# Estimates from a network trained on simulations

1. CaMn3Co12Te4Se12 [I-4m2]: ML-HSE06 with spin-orbit coupling predicted energy gap 1.00 eV
2. AcCoTcO6 [P312]: ML-r2SCAN+rVV10 (remark: without LO-TO splitting) top zone-centre optical mode 745 1/cm
3. K4InSbSe7 [C2/m]: ML-G0W0 with spin-orbit coupling predicted energy gap 2.45 eV
4. La2Mg3Ni2In [Cm]: ML-DFT-r2SCAN bulk modulus 57 GPa
5. CaHfGe2O7 [C2]: ML-DFT-r2SCAN ΔH_f -2.70 eV per atom
6. Zr3Al3C5(0001) covered by Y2BiO2(101): ML-r2SCAN+rVV10 (remark: this method failed a lab check) separation work 1.76 J m⁻²
7. Sr2AgF7 [P-1]: ML-r2SCAN+rVV10 ΔH_f -3.03 eV per atom
8. C34H26O4 [P-1]: an ML model of an optimally tuned hybrid with spin-orbit coupling predicted energy gap 4.04 eV
9. AgSbSnS4 [I-4], at 300 K: ML-DFT-r2SCAN lattice thermal conductivity without isotope scattering 0.69 W/m-K
10. CdZn4Se5 [R3m], Al on Zn's site: ML-r2SCAN with HSE06 band edges (remark: further charges may be stable) charge-state transition level (+/0) referenced to the VBM 1.92 eV
11. MgAgS2 [P-1]: ML-r2SCANh predicted energy gap 0.98 eV
12. MgCu2Si2 [I4/mmm]: ML-DFT-r2SCAN bulk modulus 108 GPa